Estimated by a model fitted to DFT

4H-SiC (P63mc), Ti on Si's site next to interstitial vanadium (V, which isn't a vacancy)
functional: surrogate HSE06
association energy for Ti_{Si}× + vanadium_{i}••• -> (Ti_{Si}-vanadium_{i})••• (> 0 is attractive): 0.57 eV

monoclinic gallium sesquioxide, defect pair of Mg replacing Ga and Re replacing Ga
functional: ML-estimated HSE06
association energy for Mg_{Ga}′ + Re_{Ga}•••• -> (Mg_{Ga}-Re_{Ga})••• (> 0 is attractive): 1.39 eV

alpha-aluminum(III) oxide (R-3c, #167), defect pair of Lu replacing Al and an interstitial Mn atom
functional: ML-HSE06
association energy for Lu_{Al}× + Mn_{i}• -> (Lu_{Al}-Mn_{i})• (> 0 is attractive): 0.26 eV

zincite (zinc monoxide), defect pair of F replacing O and Y replacing Zn
functional: ML-estimated HSE06
association energy for Fermi level at the valence band maximum (> 0 is attractive): -0.54 eV

A-lanthanum sesquioxide, defect pair of Zr replacing La and an interstitial vanadium atom
functional: ML-predicted HSE06
association energy for Zr_{La}• + vanadium_{i}••• -> (Zr_{La}-vanadium_{i})•••• (> 0 is attractive): 0.38 eV

bixbyite scandium sesquioxide (Ia-3, #206), interstitial Br diffusion, q = +3
functional: ML-estimated r2SCAN
migration barrier: 1.94 eV

elemental silicon-I, defect pair of an interstitial Co atom and an interstitial Fe atom
functional: ML-predicted HSE06
association energy for Co_{i}• + Fe_{i}× -> (Co_{i}-Fe_{i})• (> 0 is attractive): 0.28 eV

alpha-quartz silicon(IV) oxide, defect pair of N replacing O and an interstitial C atom
functional: estimated HSE06
remark: shallow levels aren't counted
(-1/-3) level relative to the valence band maximum: 6.99 eV